Within ML-HSE06 + SOC, the interface of Ge<sub>0.9375</sub>Sn<sub>0.0625</sub> with Si<sub>0.15625</sub>Ge<sub>0.84375</sub> grown on Sn(001) (remark: this method failed a lab check) is found to have a hole barrier from the first layer into the second of 0.08 eV. the interface of InAs<sub>0.125</sub>P<sub>0.875</sub> with In<sub>0.9375</sub>Ga<sub>0.0625</sub>As grown on InP(001) was studied in ML-HSE06 + SOC (remark: this method failed a lab check), where its hole barrier from the first layer into the second equals -0.49 eV. Within ML-HSE06 + SOC, AlAs0.625Sb0.375/Zn0.4375Cd0.5625S0.6875Te0.3125 on InP(001) (remark: this method failed a lab check) is found to have a hole barrier from the first layer into the second of 0.61 eV. Within ML-HSE06 + SOC, the interface of In<sub>0.4375</sub>Al<sub>0.5625</sub>As<sub>0.25</sub>Sb<sub>0.75</sub> with In<sub>0.125</sub>Al<sub>0.875</sub>As<sub>0.125</sub>Sb<sub>0.875</sub> grown on InP(001) (remark: this method failed a lab check) is found to have a hole barrier from the first layer into the second of 0.13 eV. Within ML-HSE06 + SOC, the interface of Al<sub>0.6875</sub>Ga<sub>0.3125</sub>As<sub>0.5</sub>Sb<sub>0.5</sub> with MgS<sub>0.625</sub>Se<sub>0.375</sub> grown on InP(001) (remark: this method failed a lab check) is found to have a hole barrier from the first layer into the second of 2.28 eV. In0.1875Al0.125Ga0.6875As0.875Sb0.125/Al0.875Ga0.125As on GaAs(001) was studied in ML-HSE06 + SOC (remark: this method failed a lab check), where its hole barrier from the first layer into the second equals 0.74 eV. the interface of AlP<sub>0.9375</sub>Sb<sub>0.0625</sub> with In<sub>0.0625</sub>Al<sub>0.625</sub>Ga<sub>0.3125</sub>As<sub>0.8125</sub>Sb<sub>0.1875</sub> grown on InAs<sub>0.6875</sub>Sb<sub>0.3125</sub>(001) was studied in ML-HSE06 + SOC (remark: this method failed a lab check), where its hole barrier from the first layer into the second equals -0.25 eV. Within ML-HSE06 + SOC, the interface of In<sub>0.4375</sub>Ga<sub>0.5625</sub>P with Al<sub>0.9375</sub>Ga<sub>0.0625</sub>As grown on GaAs<sub>0.8125</sub>Sb<sub>0.1875</sub>(001) (remark: this method failed a lab check) is found to have a hole barrier from the first layer into the second of 0.10 eV. the interface of GaAs<sub>0.5</sub>Sb<sub>0.5</sub> with Al<sub>0.9375</sub>Ga<sub>0.0625</sub>As<sub>0.25</sub>Sb<sub>0.75</sub> grown on In<sub>0.1875</sub>Al<sub>0.8125</sub>Sb(001) was studied in ML-HSE06 + SOC (remark: this method failed a lab check), where its hole barrier from the first layer into the second equals 0.39 eV. the interface of indium arsenide with InAs<sub>0.75</sub>P<sub>0.25</sub> grown on In<sub>0.625</sub>Al<sub>0.375</sub>As(001) was studied in ML-HSE06 + SOC (remark: this method failed a lab check), where its hole barrier from the first layer into the second equals 0.13 eV. the interface of Hg<sub>0.125</sub>Mg<sub>0.875</sub>S with GaAs<sub>0.625</sub>P<sub>0.375</sub> grown on GaAs(110) was studied in ML-HSE06 + SOC (remark: this method failed a lab check), where its hole barrier from the first layer into the second equals -1.99 eV. the interface of In<sub>0.3125</sub>Al<sub>0.6875</sub>As<sub>0.5</sub>P<sub>0.5</sub> with In<sub>0.5</sub>Ga<sub>0.5</sub>P grown on GaAs(001) was studied in ML-HSE06 + SOC (remark: this method failed a lab check), where its hole barrier from the first layer into the second equals -0.06 eV.